Machine-learning estimates, not calculations

{"formula": "tungsten diselenide", "sg": "P6₃/mmc", "case": "interstitial Cu (Cuᵢ) diffusion, bulk 2H, q=+2", "xc": "ML-predicted r2SCAN", "migration barrier [eV]": 0.76}
{"formula": "Ge", "sg": "Fd-3m", "case": "Cl migration by the interstitial mechanism, diamond-cubic, charge -1", "xc": "ML-r2SCAN", "migration barrier [eV]": 1.17}
{"formula": "molybdenum", "case": "diffusion of Mo-site Sc via Mo vacancies", "xc": "ML-estimated r2SCAN", "migration barrier [eV]": 1.52}
{"formula": "silicon carbide", "sg": "F4̄3m", "case": "interstitial vanadium diffusion, 3C, q=+1", "xc": "estimated r2SCAN", "migration barrier [eV]": 2.79}